This document contains no calculations or measurements, only machine-learned estimates of what each named method would give. Some random noise has been added.

Estimated r2SCAN interface segregation energy (referenced to the dopant inside the semiconductor, negative if the best interface site attracts it) for an interface between LaIr5 and silicon(111) containing one Ni atom in an interstitial position (remark: an idealized interface): -1.55 eV.
Checked the estimated r2SCAN interfacial segregation energy for one Na atom in an interstitial position at the buried interface of hafnium nitride (rock salt)-covered silicon(110) (remark: an idealized interface) and got -0.2 eV.
Based on estimated r2SCAN, the energy of segregation (dopant at the optimal interface site minus dopant in the semiconductor) for Bi on the Si sublattice at the interface of silicon(100) with an overlayer of lutetium (remark: an idealized interface) is estimated at -1.4 eV.
With estimated r2SCAN, the interfacial segregation energy (energy at the preferred interface site, taking the semiconductor interior as zero) for interstitial Sc at the silicon(111) face beneath a layer of tungsten digermanide (MoSi2 type) (remark: an idealized interface) is about -2.3 eV.
The segregation energy for substitutional Zn where nickel germanide meets silicon(110) (remark: an idealized interface), according to estimated r2SCAN, is -1.78 eV.
The entry for B on the Si sublattice at the interface that silicon(100) forms with In0.8Nb0.2O1.7 (remark: an idealized interface; a learned potential made the glass) records the estimated r2SCAN segregation energy (dopant energy at the best interface site minus that inside the semiconductor) as -0.8 eV.
Density functional theory with estimated r2SCAN puts the segregation energy for interstitial W at the junction of tungsten digermanide (MoSi2 type) and silicon(110) (remark: an idealized interface) at -1.9 eV.
If estimated r2SCAN is used for an extra Mo atom between lattice sites placed at the NbNi3 (relaxed from COD 1522733)-on-silicon(111) interface (remark: an idealized interface), the resulting interface segregation energy is about -2.4 eV.
The predicted energy of segregation (dopant at the optimal interface site minus dopant in the semiconductor) for a single Co interstitial at the boundary between Si3Ge(001) and a film of scandium oxide (remark: an idealized interface; a learned potential made the glass), using estimated r2SCAN, is about -0.25 eV.
For the zirconium/silicon(111) interface with the S_i defect (remark: an idealized interface), the estimated r2SCAN minimum segregation energy (interface minus semiconductor interior, at the most favourable site) is about -3.7 eV.
For the F interstitial placed at the Al0.8Y0.2O1.5-on-germanium(100) interface (remark: an idealized interface; a learned potential made the glass), estimated r2SCAN gives the dopant segregation energy as about -2.1 eV.
The segregation energy (energy change on moving the dopant from inside the semiconductor to its most stable interface site) obtained with estimated r2SCAN for Mg substituting for Si at the IrGa (relaxed from COD 1523837)/silicon(110) interface (remark: an idealized interface) is about -3.8 eV.
Within estimated r2SCAN, the interfacial segregation energy for a substitutional Zn atom at the interface between strontium monosilicide and silicon(110) (remark: an idealized interface) comes to -2.1 eV.
The estimated r2SCAN functional places the bulk-to-interface segregation energy for substitutional As located at the silicon(110)/TiCu2Al boundary (remark: an idealized interface) at -1.1 eV.
[estimated r2SCAN] The best-site segregation energy for the Zr2Rh/germanium(111) interface with one In atom in place of a host Ge atom (remark: an idealized interface) is about -0.5 eV.
Evaluating the segregation energy (final minus initial energy as the dopant leaves the semiconductor interior for the best interface site) for an interstitial N atom at the interface of Hf5Ge3 on SiGe(110) (remark: an idealized interface) with estimated r2SCAN gives -2.1 eV.
[estimated r2SCAN] The best-site segregation energy (interface minus semiconductor interior) for substitutional Sb on the Si site sitting between the cobalt monosilicide film and the silicon(111) surface (remark: an idealized interface) is -0.8 eV.
With estimated r2SCAN, the segregation energy per dopant atom for the Mn interstitial at the silicon(110) face beneath a layer of Pt7Cu (relaxed from COD 9017665) (remark: an idealized interface) is about -1.59 eV.
